- DyNiAl (P6̄2m): ML-DFT-r2SCAN plasma energy 3.9 eV
- Nb₄Ru₄AuC₂O₇ (Cm): ML-DFT-r2SCAN plasma energy 2.8 eV